A fitted model's guesses for real and hypothetical materials (not calculations):

formula & symmetry & system & method & E$_{surf}$ [J/m^2] \\
\hline
FrFe$_{2}$Se$_{3}$ & Cmcm & (001) face & ML-r2SCAN+rVV10 & 0.26 \\